CaGe₀.₅Sn₀.₅O₃/KNb₀.₂₅Ta₀.₇₅O₃ interface (substrate: NdScO₃(001)) | an ML model of a dielectric-dependent hybrid + SOC (remark: this method failed a lab check) | conduction band lineup (second layer measured from the first layer) -0.33 eV
KTaO₃/AgSb₀.₇₅Ta₀.₂₅O₃ interface (substrate: Sr₀.₅Pb₀.₅Sn₀.₇₅Ti₀.₂₅O₃(001)) | an ML model of a dielectric-dependent hybrid + SOC (remark: this method failed a lab check) | conduction band lineup (second layer measured from the first layer) -1.13 eV
β-Ga₁.₂₅Al₀.₇₅O₃/β-Al₁.₂₅In₀.₅Ga₀.₂₅O₃ interface (substrate: β-Ga₂O₃(2̄01)) | an ML model of a dielectric-dependent hybrid + SOC (remark: this method failed a lab check) | conduction band lineup (second layer measured from the first layer) 0.05 eV
BaTiO3/K0.5Na0.5NbO3 on BiAl0.25Sc0.75O3(001) | an ML model of a dielectric-dependent hybrid + SOC (remark: this method failed a lab check) | conduction band lineup (second layer measured from the first layer) -0.39 eV
β-AlIn0.5Ga0.5O3/β-AlGaO3 on β-Ga2O3(−201) | an ML model of a dielectric-dependent hybrid + SOC (remark: this method failed a lab check) | conduction band lineup (second layer measured from the first layer) 0.54 eV
KSb₀.₅Ta₀.₅O₃/LaScO₃ interface (substrate: LaGaO₃(001)) | an ML model of a dielectric-dependent hybrid + SOC (remark: this method failed a lab check) | conduction band lineup (second layer measured from the first layer) 1.42 eV
β-Al₀.₂₅In₀.₂₅Ga₁.₅O₃/β-Al₁.₂₅In₀.₅Ga₀.₂₅O₃ interface (substrate: β-Ga₂O₃(010)) | an ML model of a dielectric-dependent hybrid + SOC (remark: this method failed a lab check) | conduction band lineup (second layer measured from the first layer) 0.41 eV
β-Al0.75In0.5Ga0.75O3/β-Al1.5Ga0.5O3 on β-AlIn0.5Ga0.5O3(−201) | an ML model of a dielectric-dependent hybrid + SOC (remark: this method failed a lab check) | conduction band lineup (second layer measured from the first layer) 0.87 eV
β-Ga₁.₅In₀.₅O₃/β-AlGa₀.₅In₀.₅O₃ interface (substrate: β-Al₀.₇₅In₀.₂₅GaO₃(001)) | an ML model of a dielectric-dependent hybrid + SOC (remark: this method failed a lab check) | conduction band lineup (second layer measured from the first layer) 0.45 eV
β-Ga₁.₇₅In₀.₂₅O₃/β-Al₀.₂₅In₀.₂₅Ga₁.₅O₃ interface (substrate: β-Al₀.₇₅In₀.₅Ga₀.₇₅O₃(2̄01)) | an ML model of a dielectric-dependent hybrid + SOC (remark: this method failed a lab check) | conduction band lineup (second layer measured from the first layer) 0.13 eV
CaHfO₃/CaTi₀.₅Hf₀.₅O₃ interface (substrate: La₀.₅Y₀.₅ScO₃(001)) | an ML model of a dielectric-dependent hybrid + SOC (remark: this method failed a lab check) | conduction band lineup (second layer measured from the first layer) -1.64 eV
β-Ga₂O₃/β-Ga₀.₅Al₁.₅O₃ interface (substrate: β-Al₀.₂₅In₀.₅Ga₁.₂₅O₃(010)) | an ML model of a dielectric-dependent hybrid + SOC (remark: this method failed a lab check) | conduction band lineup (second layer measured from the first layer) 1.35 eV